Calculated results with some random noise added

When diffusion of interstitial La in tetragonal SrTiO₃ (I4/mcm) (q = +3) is calculated with approximate HSE06 hybrid DFT (remark: In r2SCAN a form with the displaced host atom further from the guest, or the host further rearranged, lies up to 0.8 eV below the lowest compact form), the E_mig for 3D diffusion is 1.99 eV.
When As migration by the vacancy mechanism in CoSi2 (Fm-3m) (fluorite-type, on Si's site, paired with a vacancy of Si) is calculated with approximate r2SCAN meta-GGA, the E_mig for 3D diffusion is 2.25 eV.
We ran approximate r2SCAN meta-GGA on diffusion of interstitial In in α-quartz GeO₂ (P3₁21) (q = +3) and found that its energy barrier for migration along [0 0 1] is 0.03 eV.
We ran approximate r2SCAN meta-GGA on diffusion of interstitial In in polar orthorhombic HfO₂ (Pca2₁) (q = +1) and found that its energy barrier for migration along [0 0 1] is 1.46 eV.